Estimates, from a fitted model

Each compound, then its ML-estimated band gap [eV]
cubic KTaMoO6 (#227): 3.31
Tl6Zn2Pb8O27: 1.88
trigonal ScH3 (#165): 2.40
Bi2S1.6N0.4O: 1.00
Cu0.25Ag0.75AsSe: 0.75
LiK3Se2: 2.82
Pb0.05Zr0.95NCl: 2.65
AgAl0.39Ga0.61O2: 2.67
Nd3Si2Se8I: 2.12
Cd0.02Ru0.98Al2: 0.31
Ba1.694Ca0.03H2.447F: 3.42
Yb3Pr2Zn6P9: 0.71
Gd2Cd3As4: 0.64
NaTlSe2: 1.52
BeCdSn2N4 (I-42m): 1.60
Sb1.98As0.02Se3: 1.14
Ga1.96Cu0.04O3: 4.67
SiH4: 9.61
Sn0.85P0.15S: 1.54
Cs0.8Tl0.2EuBr3: 2.72
NiI1.12F0.88: 2.62
CrAl2(BaO2)6: 2.11
GaFeTeO6: 2.60
Rb2Ti6O13: 3.28
Sr2Cu2Cd2S5: 2.28
Mg0.7Ca0.3I2: 4.95
Mg3O6Re0.6Ta0.4: 2.29
SrHI0.9Br0.1: 4.35
PbDyCuTe2.85S0.15: 0.69
trigonal K3Sb2I9 (#164): 1.99
K2Se0.2Te0.8: 1.99
SrHoCsS3: 3.73